Surrogate-model predictions

1. beta-silicon nitride, $\mathrm{Ge_{Si}}$–$\mathrm{Sn_{Si}}$: surrogate HSE06 (remark: shallow levels aren't counted) transition level below conduction band (0/-2) 1.58 eV
2. anatase titanium dioxide in I4$_{1}$/amd, $\mathrm{Al_{Ti}}$–$\mathrm{S_{O}}$: ML-HSE06 (remark: shallow levels aren't counted) transition level below conduction band (+7/+5) 2.42 eV
3. hexagonal boron nitride, $\mathrm{Ga_{B}}$–$\mathrm{O_{N}}$: ML-HSE06 (remark: shallow levels aren't counted) transition level below conduction band (0/-1) 1.73 eV
4. 2H-molybdenum disulfide in P6$_{3}$/mmc, $\mathrm{Li_{Mo}}$–$\mathrm{Na_{Mo}}$: ML-HSE06 (remark: shallow levels aren't counted) transition level below conduction band (-1/-2) 0.86 eV
5. gallium nitride, $\mathrm{C_{Ga}}$–$\mathrm{Li_{i}}$: surrogate HSE06 (remark: shallow levels aren't counted) transition level below conduction band (+1/0) 0.3 eV
6. rhombohedral perovskite lanthanum aluminate, $\mathrm{C_{Al}}$–$\mathrm{Sr_{Al}}$: estimated HSE06 (remark: shallow levels aren't counted) transition level below conduction band (+2/+1) 4.61 eV
7. monoclinic gallium oxide, $\mathrm{As_{O}}$–$\mathrm{N_{O}}$: ML-predicted HSE06 (remark: shallow levels aren't counted) transition level below conduction band (+5/+4) 3.9 eV
8. zinc selenide, $\mathrm{Ca_{Zn}}$–$\mathrm{Zn_{i}}$: ML-predicted HSE06 (remark: shallow levels aren't counted) transition level below conduction band (+2/0) 0.35 eV
9. InGaZnO4 in P2/m, Be on In's site next to interstitial Fe, an ordered alloy: ML-estimated HSE06 (remark: shallow levels aren't counted) transition level below conduction band (+1/0) 0.59 eV
10. monoclinic zirconia, $\mathrm{La_{Zr}}$–$\mathrm{S_{O}}$: ML-predicted HSE06 (remark: shallow levels aren't counted) transition level below conduction band (+1/-1) 3.02 eV
11. bixbyite indium oxide, $\mathrm{Be_{In}}$–$\mathrm{Sc_{In}}$: ML-predicted HSE06 (remark: shallow levels aren't counted) transition level below conduction band (+1/0) 1.64 eV
12. α-quartz silica, $\mathrm{C_{Si}}$–$\mathrm{Sc_{Si}}$: ML-HSE06 (remark: shallow levels aren't counted) transition level below conduction band (+1/0) 7.09 eV